SiC [P3m1], Fe on C's site, in the growth that favours it most; ML-r2SCAN with HSE06 band edges (remark: further charges may be stable); formation energy with the Fermi level at midgap 4.84 eV
non-crystalline Ge–Si–Se (10 at.% Ge, 9 at.% Si and 81 at.% Se); ML-r2SCAN+rVV10 (remark: a learned potential made the glass); Young's modulus E 12.1 GPa
non-crystalline As–Sb–Se (16 at.% As, 21 at.% Sb and 63 at.% Se); ML-r2SCAN+rVV10 (remark: a learned potential made the glass); density ρ 4.87 g cm⁻³
Ti in Cu at 750 K; ML-r2SCAN; free energy change per solute atom on segregation from the bulk to grain boundaries -0.43 eV
CaBiY3O7 [P21]; ML-r2SCAN (remark: without LO-TO splitting); highest optical phonon frequency at Γ 605 1/cm
PbC4OH5S2 [R3]; ML-r2SCAN; electron effective mass 1.70 mₑ
AgSiGa4 [P4/nbm]; ML-r2SCAN; bulk modulus B 72 GPa
Ga18BiSb2As15 [Cmcm], Te on As's site, in the growth that favours it most; ML-r2SCAN+rVV10 with HSE06 band edges (remark: further charges may be stable); formation energy with the Fermi level at midgap 0.50 eV